Machine-learning estimates, not calculations

Formula  Symmetry  Case  Theory  Remark  Result
SiC  P63mc  vacancy-mediated tungsten diffusion, 4H, on C's site, paired with a vacancy of C, charge +1  surrogate HSE06  -  energy barrier for diffusion (excluding formation) 4.82 eV
molybdenite (MoS2)  P63/mmc  nearest-neighbour pair of substitutional N on the S site and a single Y atom replacing Mo  ML-estimated HSE06  -  pair binding energy for a Fermi level at the conduction band's bottom -0.55 eV
wurtzite ZnO  -  S_O-Sn_Zn pair  ML-estimated HSE06  shallow levels aren't counted  (+2/+1) level measured from the valence band maximum 2.37 eV
diamond cubic Si  -  1NN complex of Pd occupying one Si site with Cl at an interstitial site  estimated HSE06  -  defect-pair binding energy for Pd_Si(0) + Cl_i(+1) → Pd_Si–Cl_i(+1) 0.98 eV
wurtzite GaN  P63mc  nearest-neighbor pair of a N vacancy and Na on the Ga site  surrogate HSE06  shallow levels aren't counted  +1/-1 charge-state transition energy above the VBM 1.31 eV
m-HfO2  -  complex of N on the O sublattice and the N-on-O substitution at nearest-neighbour separation  estimated HSE06  shallow levels aren't counted  location of ε(+6/+4) above the valence band edge 0.49 eV
zinc-blende GaAs  -  Mn at a Ga site beside substitutional Ag on the Ga sublattice  ML-predicted HSE06  -  energy released by the reaction Ag_Ga(0) + Mn_Ga(0) → Ag_Ga–Mn_Ga(0) 0.34 eV
GeO2  P3121  C_i in charge state 0, α-quartz  ML-r2SCAN  -  long-range migration barrier 1.52 eV
bixbyite Sc2O3  -  F on O's site next to Ti on Sc's site  estimated HSE06  -  binding energy (positive if they attract) (F_O(+1) + Ti_Sc(-1) → F_O–Ti_Sc(0)) 0.62 eV
bixbyite Y2O3  -  Si_Y substitutional defect with As occupying one O site as its nearest neighbour  ML-HSE06  -  complex binding energy, As_O(+5) + Si_Y(+1) → As_O–Si_Y(+6) 1.33 eV
In2O3  Ia-3  Te_O with a neighbouring V_O in charge state +2, bixbyite  estimated HSE06  -  migration energy 2.59 eV
α-Al2O3  -  Cu_i-K_i complex  surrogate HSE06  -  stabilization energy of the pair in Cu_i(+1) + K_i(+1) → Cu_i–K_i(+2) -0.13 eV
hexagonal La2O3  P-3m1  Ge on La's site next to interstitial Mn  ML-HSE06  shallow levels aren't counted  -1/-2 thermodynamic level (from VBM) 4.13 eV
TiO2  I41/amd  migration of interstitial Au, anatase, charge +2  ML-estimated r2SCAN  -  rate-limiting migration barrier 1.25 eV
β-Si3N4  -  Ge on Si's site next to Sr on Si's site  ML-estimated HSE06  shallow levels aren't counted  (+1/0) level measured from the valence band maximum 0.6 eV
Ge  Fd-3m  interstitial Mg with charge 0, diamond-cubic  surrogate r2SCAN  -  energy barrier for diffusion (excluding formation) 1.09 eV